Cd0.3125Zn0.6875Se/Zn0.8125Cd0.125Mg0.0625Se heterojunction, pseudomorphic on MgS0.4375Se0.5625(001) by ML-HSE06 + spin-orbit coupling (remark: this method failed a lab check) → band offset CBM(Zn0.8125Cd0.125Mg0.0625Se) − CBM(Zn0.6875Cd0.3125Se) 0.19 eV
a-ZrO2–crystalline Nb3W interface, interfacial oxygen 7 nm⁻² by ML-r2SCAN (remark: a learned potential made the glass; this method failed a lab check) → effective workfunction Φ_eff 4.00 eV
Cr4Ge3 (1 0 0) (I-43d, no. 220) by ML-RPBE → O adsorption energy (RPBE) -0.81 eV
boron calcium aluminum oxide glass (B0.65Ca0.28Al0.07O1.36) by ML-r2SCAN+rVV10 (remark: a learned potential made the glass) → formation energy per atom -2.86 eV atom⁻¹
ZrRu4In (F-43m, no. 216), neutral In vacancy, at the In-rich extreme by ML-r2SCAN → E_f 2.62 eV
a-SiO2–ReY interface by ML-r2SCAN (remark: a learned potential made the glass; this method failed a lab check) → effective workfunction Φ_eff 3.15 eV
(B,Ba)Ox-inserted amorphous SiO2/HfO2 (inserted cations: 75% B, 25% Ba) by ML-r2SCAN (remark: a learned potential made the glass; this method failed a lab check; the HfO2 is largely crystalline) → threshold-voltage change (ΔVTH) -0.684 V
SiMgON glass (27.6 at.% Si, 14.2 at.% Mg, 35.5 at.% O and 22.7 at.% N) by ML-HSE06 (remark: a learned potential made the glass) → predicted Eg including tail states 4.23 eV
CaTeSe2 (Pm, no. 6) by ML-r2SCAN and r2SCAN+rVV10 → low-frequency dielectric constant 32.8
CdZn2BeTe4 (Pc), F on Te's site by an ML model of the study of a defect (r2SCAN, against HSE06's band edges, with one trapped carrier's self-interaction removed) (remark: further charges may be stable) → defect formation energy for a midgap Fermi level, minimized over the allowed atomic chemical potentials 2.21 eV
LiGaO2(010) covered by Cr(110) by ML-r2SCAN+rVV10 with HSE06 band edges → Schottky barrier Φn 0.96 eV
a-ZrO2–crystalline RhTiN2 interface, interfacial oxygen 4.5 nm⁻² by ML-r2SCAN (remark: a learned potential made the glass) → unrelaxed work of separation 4.16 J/m²
Ac2Sn2O7 (Fd-3m, no. 227) by ML-r2SCAN+rVV10 → elastic shear modulus 85 GPa
AlNO4 (C2, no. 5), T = 300 K by ML-r2SCAN → isotopically pure lattice thermal conductivity 2.00 W m⁻¹ K⁻¹
ZnInAsSe (R3m, no. 160), Au atom occupying an As lattice site by an ML model of the study of a defect (r2SCAN+rVV10, against HSE06's band edges) (remark: further charges may be stable) → defect formation energy for a midgap Fermi level, minimized over the allowed atomic chemical potentials 1.71 eV
Ba2TeBr2 (Pnma, no. 62) by ML-r2SCAN → elastic shear modulus 11.2 GPa